Machine-learning estimates for possibly hypothetical materials:

Crystal, Space group, Case, Theory, Electron affinity [eV]
orthorhombic BLiO₅U, Pbcm, "(011) surface, from the bulk band edges", ML-r²SCAN, 4.87
tetragonal Ba₂GaO₆Sb, I4/m, "(001) surface, from the bulk band edges", ML-HSE06, 2.47
orthorhombic Mg₃Na₂S₄, Ibam, "(112) surface, from the bulk band edges", ML-r²SCAN, 1.97
rhombohedral ordered ZnSe₀.₈S₀.₂, R3m, "(11-20) surface, from the bulk band edges", ML-r2SCAN+rVV10, 4.02
monoclinic Fe₂LiO₂₄Sb₃Te₆, Cc, "(13-3) surface, from the bulk band edges", ML-r²SCAN, 4.57
tetragonal Ga₄MnSe₈Zn, P-4, "(110) surface, from the bulk band edges", ML-HSE06, 4.09
triclinic AuPSe₄, P-1, "(110) surface, from the bulk band edges", ML-HSE06, 4.55
BeFeSiO4, R3, "(01-12) surface, from the bulk band edges", ML-r²SCAN, 2.48
triclinic C₈H₆Cl₂O₂, P-1, "(01-1) surface, from the bulk band edges", ML-r²SCAN, 2.75
triclinic N₄NiWZr, P1, "(010) surface, from the bulk band edges", ML-r²SCAN, 4.28
triclinic N₂O₈SrZr, P-1, "(001) surface, from the bulk band edges", ML-r²SCAN, 4.03
NaPO3, Pnma, "(011) surface, from the bulk band edges", ML-r²SCAN, 1.05
triclinic F₇SbZn, P-1, "(101) surface, from the bulk band edges", ML-r2SCAN+rVV10, 5.96
monoclinic O₆SrV₂, C2/m, "(20-1) surface, from the bulk band edges", ML-HSE06, 4.80
orthorhombic Be₂FO₃Y, Ima2, "(010) surface, from the bulk band edges", ML-HSE06, 1.28
monoclinic Mn₂O₅Y₂, Cm, "(001) surface, from the bulk band edges", ML-HSE06, 1.67